{"compound": "CaSi2Se5", "space_group": "Pbam", "system": "Se on Ca's site", "method": "ML-r²SCAN+rVV10 with HSE06 band edges", "remark": "further charges may be stable", "donor level (0/+) above Ev [eV]": 0.47}
{"compound": "TiTe₂/1L SnSe₂ junction", "method": "ML-r²SCAN+rVV10 with HSE06 band edges", "remark": "this method failed a lab check", "n-type Schottky barrier [eV]": 0.21}
{"compound": "Ca₇In₃N₂", "space_group": "Cmmm", "method": "ML-DFT-PBEsol", "formation energy per atom [eV atom⁻¹]": -0.71}
{"compound": "Ba₅S₆Sn", "space_group": "C2/m", "system": "neutral V_S center, S-rich growth conditions", "method": "ML-r²SCAN+rVV10", "defect formation enthalpy ΔHf [eV]": 4.31}